Machine-learning estimates for materials that may not exist (not first-principles results)

Nb3Mn (#166) by ML-PBEsol + spin-orbit coupling → room-temperature resistivity 57 uOhm cm
Rh7V3 (#12) by ML-r2SCAN meta-GGA → room-temperature resistivity 33.6 uOhm cm
Sn2PdSr (#166) by ML-r2SCAN meta-GGA → room-temperature resistivity 26.0 uOhm cm
Zn6Ga2Si9Rh7 (#156) by ML-r2SCAN meta-GGA → room-temperature resistivity 29.1 uOhm cm
TePb3 (#221) by ML-PBEsol + spin-orbit coupling → room-temperature resistivity 44.4 uOhm cm
NbTa2ScC3 (#136) by ML-r2SCAN meta-GGA → room-temperature resistivity 36.8 uOhm cm
Hf3Y9PC3 (#156) by ML-r2SCAN meta-GGA → room-temperature resistivity 140 uOhm cm
W4Os3SnFeAl3 (#121) by ML-PBEsol + spin-orbit coupling → room-temperature resistivity 44.0 uOhm cm